Estimates, from a fitted model

Each compound, then its ML-estimated high-frequency relative permittivity
Sc3Bi2Br15: 4.29
SnNBr: 5.01
RhFeSe3: 17.7
KSb3: 14.0
Ti2In2O7: 5.2
Mg0.97Fe0.03O: 2.99
DyFeI5: 4.63
Ba4Nb3F23: 2.35
In4Ag18Se15: 9.5
AuFO: 5.1
Nd6S4N3Cl: 6.1
KInO2 (Pna21): 3.15
Ge3(YO3)4: 3.31
CrAs2O6: 3.54
FeBi2S4: 11.2
MgSc2O4: 3.60
Li3MnGa3Se7: 5.6
GeLiNbSe5: 8.1
LiNbSiO5 (Pnma): 3.64
LiFeCl4: 3.59
As7Zn9P: 14.2
Ho3Ga4.25Al0.75O12: 3.55
KFe(CrO4)2: 4.30
Ni0.7Fe0.3F2: 2.26